{"formula": "CaFeC", "sg": "P4/nmm", "case": "C and Fe on each other's sites, charge: 0", "xc": "ML-DFT-r2SCAN", "energy cost of swapping two nearby atoms [eV]": 4.25}
{"formula": "(TeO2)0.584(TiO2)0.335(Al2O3)0.081 glass", "xc": "ML-r²SCAN+rVV10", "remark": "a learned potential made the glass", "formation energy [eV atom⁻¹]": -2.04}
{"formula": "Ta2VAg3O9", "sg": "C2/m", "case": "(20-1) surface plane", "xc": "ML-r²SCAN+U+rVV10", "E_surf [J m-2]": 0.95}
{"formula": "amorphous Zr36Mo33Hf23Ge8 oxide", "xc": "ML-r²SCAN+rVV10", "remark": "a learned potential made the glass", "gravimetric density [g cm⁻³]": 5.99}
{"formula": "Zn11Pt5", "sg": "P4/mmm", "case": "(110) surface plane", "xc": "ML-DFT-r2SCAN", "ΔE_H* (r2SCAN) [eV]": -0.40}
{"formula": "Tb2AgZn", "sg": "Pmmn", "xc": "ML-DFT-r2SCAN", "plasma frequency [eV]": 3.44}
{"formula": "Zn2Si2NiIr", "sg": "P-42m", "xc": "ML-r²SCAN+rVV10", "shear modulus G [GPa]": 55}
{"formula": "RuO2 on 6H-SiC(000-1)", "xc": "ML-r²SCAN with HSE06 band edges", "remark": "this method failed a lab check", "n-SBH [eV]": 1.77}